## rhombohedral Ca3 N8 Si12 Sr1 Zr16 (R-3m), (0001) surface plane
ML-r2SCAN meta-GGA results
work function Φ: 2.48 eV

## orthorhombic Bi2 Sr1 (Cmcm), (150) surface plane
ML-r2SCAN meta-GGA results
work function Φ: 3.63 eV